Predictions of a model fitted to DFT for real and hypothetical materials

Within ML-r2SCAN, Ca₂RhAgZn (space group Imm2, No. 44) is found to have an ε″ (interband, 1.25 eV) of 15.5.
Within ML-r2SCAN, Ca₂IrY₆ (space group P3̄m1, No. 164) is found to have an ε″ (interband, 1.25 eV) of 23.9.